Predictions of a model fitted to DFT:

When the orthorhombic Y3Ge5(011)/tetragonal PbClF(001) interface is calculated with ML-r2SCAN+rVV10 (remark: this method failed a lab check), the work of separation is 0.57 J m⁻².

We ran ML-r2SCAN+rVV10 on the hexagonal BeO(10-10)/cubic InP(110) interface (remark: this method failed a lab check) and found that its work of separation is 0.46 J m⁻².